CaSr₅O₆ (space group Pmc2₁, orthorhombic) was studied in ML-r²SCAN+rVV10, where its zero point energy equals 44 meV/atom.
SnMnSi₂S₆ (space group C2/c, monoclinic) was studied in ML-DFT (r2SCAN), where its zero point energy equals 45 meV/atom.